Surrogate-model predictions for real and hypothetical materials (not first-principles results)

With ML-r2SCAN+rVV10, we obtain for Na6YZn3Cr2Si3Se16 (space group I-4m2) (temperature: 300) an average LTC at room temperature excluding isotope scattering, from r2SCAN Boltzmann transport calculations of 0.66 W/(m K).
With ML-r2SCAN+rVV10, we obtain for Sn5Nb3Hf2H3O15 (space group No. 2) (at a temperature of 300 K) a κL (isotopically pure) of 2.43 W/(m K).
With ML-r2SCAN+rVV10, we obtain for CdCN3H6Br3 (space group P-1) (at 300 K) a κL (isotopically pure) of 0.95 W/(m K).
Calculations on zinc-blende Sn0.5Si0.5 with ML-r2SCAN+rVV10 yield an average LTC at room temperature excluding isotope scattering, from r2SCAN Boltzmann transport calculations of 102 W/(m K).
Calculations on MnMgCu2O4 (space group No. 10) (at a temperature of 300 K) with ML-r2SCAN+U yield a κL (isotopically pure) of 24.5 W/(m K).
Calculations on Al2Si2O7 (space group No. 15) (temperature: 300) with ML-DFT (r2SCAN) yield an average LTC at room temperature excluding isotope scattering, from r2SCAN Boltzmann transport calculations of 22.2 W/(m K).
Calculations on MgSiSbP (space group I212121) (at 300 K) with ML-DFT (r2SCAN) yield a κL (isotopically pure) of 10.3 W/(m K).
Calculations on Ga4In3Al2As9 (space group No. 122) (temperature: 300) with ML-r2SCAN+rVV10 yield an average LTC at room temperature excluding isotope scattering, from r2SCAN Boltzmann transport calculations of 17.0 W/(m K).